Estimates, from a fitted model

# ML-estimated C33 [gigapascals]; ML-estimated bulk modulus [GPa]; ML-estimated formation enthalpy per atom [eV atom⁻¹]
Mo5GaB2 (I4/mcm) 395 260 -0.33
KNiBr2.97I0.03 40.9 19 -1.2
BrF₈KNi 33.5 20 -1.6
CeCu2P2 163 100 -0.8
Cd₂Sc 114 72 -0.32
BaYO2 183 100 -3.1
Sb₃Ta₅ (I4/mcm, no. 140) 249 140 -0.23
EuOs₂Si₂ 191 130 -0.63
YEr2Ru2 136 90 -0.41
K3Cr2AgO8 57 34 -1.8
F₆HfMn 113 59 -3.6
AlNaS₂ 45.2 34 -1.5
CaFI 20.7 24 -3.0
B₂CCo₂Y 284 190 -0.49
AsInS₅Zn 54 28 -0.52
RbLiSeO4 51 26 -1.7
CaH₀.₀₃BrF₀.₉₇ 33.5 36 -3.3
NaO₄RbS 71 35 -2.1
C₂Fe₄O₉ 196 130 -1.6
Br₈CaMoPd 27.1 13 -1.0
LiS₃Ta 104 50 -1.2
Br₆ClHfIn₂N 27.3 17 -1.2
F₂ 11.0 4.0 -0.22
As₇Cd₆HoO₂₅ 161 100 -1.7
Cr₂Cs₃LiO₈ 45.5 26 -2.1
Ca₀.₀₄Sr₀.₉₆O 179 90 -3.1
Ge₂V 332 130 -0.17
GaFe9P2O19 251 150 -1.9
Mg₀.₉₉Mn₀.₀₁H₂O₂ 48.8 41 -1.9
FeNb₂O₁₁Si₂Sr 194 120 -2.9
ErSbO4 305 160 -2.7
Mn0.98Zn0.008Mg0.002Ta0.01CO3 132 110 -1.9